compound & space group & system & theory & remark & result \\
\hline
cubic Rh6Bi2P & Fm-3m & - & ML-r2SCAN meta-GGA & - & G 39 GPa \\
rhombohedral KSr3RuO6 & R-3c & - & ML-rev-vdW-DF2 & - & formation enthalpy -2.3 eV atom⁻¹ \\
Ba2CaWO6 & I4/m & Li on Ca's site & ML-r2SCAN with HSE06 band edges & further charges may be stable & (+/0) level relative to the valence band maximum 0.9 eV \\
orthorhombic Mg2ZnWN4 & Pmn2_1 & - & ML-r2SCAN+rVV10 & - & effective mass of electrons 1.6 mₑ \\